ML-r²SCAN+rVV10 with HSE06 band edges predicts that Fm-3m HoTe(100) on P42/nmc ZrO2(001), fit 2 (remark: this method failed a lab check; 4f levels left out) has an electron injection barrier of 0.57 eV.

ML-HSE06 predicts that praseodymium zinc hydride (PrZnH) [Cmcm, no. 63] (remark: 4f levels left out) has an estimated energy gap of 0.00 eV.

ML-r2SCAN predicts that holmium vanadium germanide (Ho2V3Ge4) [P21/c, no. 14] has a shear modulus G of 89 GPa.

ML-r²SCAN+rVV10 gives a Ni(111)/molybdenum disilicide-type WSi2(110) stack (remark: this method failed a lab check) a work of separation of 4.63 J/m^2.